Values estimated by a neural network for materials that may not exist (not calculations)

When ordered Ba3Sr3Hf0.5Zr0.5O8 [Pmna] is calculated with ML-DFT-r2SCAN (remark: without LO-TO splitting), the top optical phonon is 613 cm⁻¹.
When Ru2NiCr [I4/mmm] is calculated with ML-DFT-r2SCAN, the energy of formation is 0.09 eV per atom.